None of the values below was calculated or measured; each is a machine-learned estimate of what the named method would yield. Some random noise has been added.

The ML-estimated r2SCAN+rVV10 functional places the work of adhesion (energy per area to part the interface into relaxed surfaces, leaving the impurity where the energy is lower) for the Sn(100)/TaN(10-10) (tungsten carbide structure) stack with 4.0 atoms of Cr per square nanometre between the layers (remark: this method has passed no lab check, and failed one on pairs that react) at 1.74 J/m².
For the Ir(111)/Nb2O5(110) (B-type pentoxide structure) interface with 2.7 Mg atoms per square nanometre (remark: not checked against measurements), the interfacial work of separation (both surfaces relaxed, impurity retained by the one that binds it more strongly) at the ML-estimated r2SCAN level of theory is about 1.71 J/m².
Q: What is the ML-estimated r2SCAN segregation energy (final minus initial energy as the dopant leaves the semiconductor interior for the best interface site) for the WNi4 (relaxed from COD 1523560)/Ge(111) interface with Si substituting for Ge (remark: an idealized interface)? A: -0.77 eV.
For the work of separation (relaxed separated slabs minus the joined interface, per unit area, with the impurity on its preferred side) for K(110) on TiAl-ended antiperovskite-type Ti3AlC(001) with C impurities at 2.2e14 cm⁻² where the two meet (remark: this method has passed no lab check, and failed one on pairs that react), the ML-estimated r2SCAN+rVV10 value is about 0.8 J/m2.
The ML-estimated r2SCAN data give the solute segregation energy (energy with the dopant at its preferred interface site less that with it in the semiconductor) for a single Ga atom replacing Ge placed at the YGe-on-Ge(001) interface (remark: an idealized interface) as -0.7 eV.
As for a pair of adjacent defects in CaF2 (Fm-3m) comprising an extra Sc atom between lattice sites and the Re_Ca substitutional defect, the neutral binding energy (referenced to the two isolated neutral defects, positive if pairing is favoured) with ML-estimated HSE06 comes out at 1.7 eV.
In the ML-estimated r2SCAN description of Cu at an interstitial site at the buried interface of HfZn2-covered Si(110) (remark: an idealized interface), the best-site segregation energy is -1.9 eV.
